Learned estimates of DFT results for possibly hypothetical materials (not calculations):

## cubic PbF₂(110)/rhombohedral KHoS₂(0001) heterostructure
ML-r2SCAN+rVV10 with HSE06 band edges results
remark: 4f levels left out
valence offset (film less substrate): -2.47 eV